Machine-learning estimates for materials that may not exist (not calculations)

At the ML-r²SCAN level, Rh4Sn3As (Pm) shows a predicted energy gap of 0.0 eV.